Machine-learning estimates, not calculations

We ran ML-estimated r²SCAN+rVV10 on the monoclinic As2Te3 (201)/tetragonal CuAlS2 (101) interface and found that its work of separation is 0.29 J/m².